Approximate values from a learned model for possibly hypothetical materials (not first-principles results)

When the v_Ca defect in tetragonal CaHg₅Zn₂S₈ (space group P-42m, no. 111) is calculated with ML-HSE06 (remark: further charges may be stable), the (0/-) level relative to the valence band maximum is 0.78 eV. When Pt (111) in contact with andalusite-type Al₂SiO₅ (101) is calculated with ML-r2SCAN+rVV10 with HSE06 band edges, the n-type Schottky barrier height is 3.68 eV. When the InSb₀.₀₆₂₅As₀.₉₃₇₅/Cd₀.₁₈₇₅Mg₀.₈₁₂₅Se₀.₉₃₇₅Te₀.₀₆₂₅ heterojunction, (001) orientation, at the in-plane lattice constant of GaSb is calculated with ML-HSE06 with spin–orbit coupling (remark: this method failed a lab check), the VBO (first layer relative to the second layer) is 1.32 eV. We ran ML-r2SCAN+rVV10 on bilayer AlGeP3 (remark: this method failed a lab check) and found that its work of adhesion (Wad) is 0.356 J m-2. When a (0001) slab of rhombohedral Li₄CeY₃S₈ (space group R-3m, no. 166) is calculated with ML-r2SCAN, the surface formation energy is 0.40 J m-2. When tetragonal Ba₄SbPS (space group I-42d, no. 122) is calculated with ML-r2SCAN+rVV10, the hole mass is 0.69 m₀. When a Ni₃Ge/β-Ga₂O₃ (100) Schottky contact is calculated with ML-r2SCAN with HSE06 band edges (remark: this method failed a lab check), the n-type Schottky barrier height is 0.45 eV. When bilayer Sn₂Se₅ is calculated with ML-r2SCAN+rVV10 (remark: this method failed a lab check), the work of adhesion (Wad) is 0.295 J m-2. When the 1L BiOBr/Ru (10-10) interface is calculated with ML-r2SCAN+rVV10 with HSE06 band edges (remark: this method failed a lab check), the n-type Schottky barrier height is -0.45 eV. When a film of cubic TbMg (100) on tetragonal SrHBr (001) is calculated with ML-r2SCAN+rVV10 with HSE06 band edges (remark: this method failed a lab check; 4f levels left out), the n-type Schottky barrier height is 0.48 eV. We ran ML-r2SCAN on Bi2W2O9 (space group Pbcn) and found that its G is 50 GPa. When orthorhombic Y₂Zn₂TaN₅ (space group Cmmm, no. 65) is calculated with ML-r2SCAN, the G is 98 GPa. When a film of Os₃Zr on a-HfO₂ is calculated with ML-r2SCAN (remark: a learned potential made the glass; this method failed a lab check), the effective work function is 3.96 eV. When a (311) slab of orthorhombic Mo₃Ga₂Ge₄ (space group Fdd2, no. 43) is calculated with ML-r2SCAN, the surface formation energy is 1.59 J m-2. When the 1L BiOCl/TiN (110) interface is calculated with ML-r2SCAN+rVV10 with HSE06 band edges (remark: this method failed a lab check), the n-type Schottky barrier height is -0.41 eV. When the v_O⁰ defect in orthorhombic Sr₃Hf₂O₇ (space group Ccce, no. 68) (O-rich) is calculated with ML-r2SCAN, the formation energy is 6.85 eV. We ran ML-r2SCAN on tetragonal Fr₃Ca₉Zn₇P₇H₁₄ (space group I4₁/amd, no. 141) and found that its E_f is -0.70 eV/atom. We ran ML-r2SCAN+rVV10 on the cubic Ag (111)/cubic ScF₃ (100) interface (remark: this method failed a lab check) and found that its ideal work of separation (W_sep) is 0.30 J m-2. When tetragonal Ta₃O₂ (space group P4/mmm, no. 123) is calculated with ML-r2SCAN, the predicted electronic band gap is 0.00 eV. We ran ML-r2SCAN on a (101) slab of tetragonal HfTa₄C₄ (space group I4/m, no. 87) and found that its work function Φ is 3.32 eV. We ran ML-r2SCAN+rVV10 on rhombohedral CaOs₂Se₂S₄ (space group R3m, no. 160) and found that its incompressibility is 85 GPa. We ran an ML model of a dielectric-dependent hybrid with spin–orbit coupling on the β-Al₀.₇₅In₀.₅Ga₀.₇₅O₃/β-Al₁.₂₅In₀.₂₅Ga₀.₅O₃ heterojunction, (010) orientation, at the in-plane lattice constant of β-Ga₂O₃ (remark: this method failed a lab check) and found that its VBO (first layer relative to the second layer) is 0.18 eV. We ran ML-r2SCAN on tetragonal BeSiAs₂ (space group I-42d, no. 122) and found that its clamped-ion dielectric permittivity ε(∞) is 9.6. We ran ML-HSE06 on S on Ge's site in La3AgGeS7 (space group P2) (remark: further charges may be stable) and found that its (+/0) level relative to the valence band maximum is 0.92 eV.